Predictions of a model fitted to DFT for possibly hypothetical materials:

At the ML-r2SCAN meta-GGA level, a neutral missing nitrogen atom (Va_N) in SnV3N in Pm-3m, cubic (N-rich) shows a formation enthalpy of 3.11 eV. At the ML-r2SCAN+U level, a neutral missing oxygen atom (v_O) in Ti2PtO6 in Cmmm, orthorhombic (O-rich) shows a formation enthalpy of 2.47 eV. At the ML-r2SCAN meta-GGA level, a neutral missing radium atom (v_Ra) in Ga5RaBaB5O17 in P-1, triclinic (Ra-rich) shows a formation enthalpy of 11.17 eV. At the ML-r2SCAN meta-GGA level, a neutral missing palladium atom (v_Pd) in Au3Pd5Sc in P-1, triclinic (Pd-rich) shows a formation enthalpy of 0.96 eV.